Estimates for ideal, clean interfaces

## I4/m Ga2Te5(100) on P-3m1 Sm2O2S(0001)
ML-estimated r²SCAN+rVV10 results
interface separation energy: 0.3 J m⁻²

## P63/mmc Co(0001) on Fm-3m Cs2GeF6(111)
ML-estimated r²SCAN+rVV10 results
remark: this method failed a lab check: work of separation
interface separation energy: 0.3 J m⁻²

## rhombohedral KNdS₂(10-14) grown on antifluorite Na₂Te(110)
ML-estimated r²SCAN+rVV10 results
interface separation energy: 0.4 J m⁻²

## D03 Fe₃Si(111) grown on orthorhombic Ta₅B₆(010)
ML-estimated r²SCAN+rVV10 results
interface separation energy: 4.9 J m⁻²

## hexagonal WN(10-10) grown on δ-Ni₂Si(001)
ML-estimated r²SCAN+rVV10 results
interface separation energy: 1.9 J m⁻²

## monoclinic Pt₃Si(110) grown on cubic LaPt₂(111)
ML-estimated r²SCAN+rVV10 results
interface separation energy: 3.6 J m⁻²

## tetragonal CdSnP₂(110) grown on rhombohedral KYS₂(10-14)
ML-estimated r²SCAN+rVV10 results
interface separation energy: 0.6 J m⁻²

## Sr(111) bonded to LaScO₃(100) (orthorhombic perovskite type)
ML-estimated r²SCAN+rVV10 results
remark: this method failed a lab check: a work of adhesion's change between two substrates
work of interfacial separation per unit area: 0.8 J m⁻²

## tetragonal CuAl₂(101) grown on rhombohedral Sb(0001)
ML-estimated r²SCAN+rVV10 results
interface separation energy: 0.8 J m⁻²

## TiSi₂(001) [Fddd] grown on trigonal CaMg₂As₂(10-11)
ML-estimated r²SCAN+rVV10 results
remark: this method failed a lab check: work of separation
interface separation energy: 1.2 J m⁻²

## CsCl-type TmTl(111) grown on cubic Na₂Se(111)
ML-estimated r²SCAN+rVV10 results
remark: this method failed a lab check: work of separation
interface separation energy: 0.7 J m⁻²

## cubic SrMg(100) grown on cubic ScF₃(100)
ML-estimated r²SCAN+rVV10 results
remark: this method failed a lab check: work of separation
interface separation energy: 1 J m⁻²

## tetragonal TiH₂(101) grown on tetragonal Zr₂Si(101)
ML-estimated r²SCAN+rVV10 results
interface separation energy: 2.2 J m⁻²

## hexagonal NbN(10-12) grown on body-centered tetragonal In(101)
ML-estimated r²SCAN+rVV10 results
interface separation energy: 2.6 J m⁻²

## cubic BaTe(100) grown on cubic BeSe(110)
ML-estimated r²SCAN+rVV10 results
interface separation energy: 0.3 J m⁻²

## tetragonal V₃B₂(100) grown on L10 NbIr(101)
ML-estimated r²SCAN+rVV10 results
interface separation energy: 4.9 J m⁻²

## A15 Cr₃Si(100) grown on tetragonal CrO₂(100)
ML-estimated r²SCAN+rVV10 results
interface separation energy: 2.9 J m⁻²

## tetragonal Ba₂ZrO₄(110) grown on α-SrBr₂(110)
ML-estimated r²SCAN+rVV10 results
interface separation energy: 0.8 J m⁻²

## P6/mmm NbB2(0001) on Pm-3m AuZn(110)
ML-estimated r²SCAN+rVV10 results
interface separation energy: 3.9 J m⁻²

## cubic C(111) grown on rhombohedral RbLaO₂(0001)
ML-estimated r²SCAN+rVV10 results
interface separation energy: 0.4 J m⁻²

## wurtzite-derived Mg₂PN₃(100) grown on CdSb-type ZnAs(001)
ML-estimated r²SCAN+rVV10 results
interface separation energy: 0.9 J m⁻²

## Pm-3m LaMg(111) on P3121 AlPO4(0001)
ML-estimated r²SCAN+rVV10 results
remark: this method failed a lab check: work of separation
interface separation energy: 2.3 J m⁻²

## Fe(110) on B-ended HfB2(0001) (aluminium diboride structure)
ML-estimated r²SCAN+rVV10 results
remark: this method has passed no lab check, and failed one on pairs that react
work of interfacial separation per unit area: 5.1 J m⁻²

## cubic Laves phase ScNi₂(111) grown on hexagonal Ti(0001)
ML-estimated r²SCAN+rVV10 results
interface separation energy: 4.9 J m⁻²